Machine-learning estimates, not calculations

Compound & System & Method & Binding energy (positive if they attract) (v_Hf(0) + v_Hf(0) → v_Hf–v_Hf(0)) [eV] \\
\hline
polar orthorhombic HfO2 & 1NN complex of the V_Hf defect with a vacant Hf site & estimated HSE06 & 1.51 \\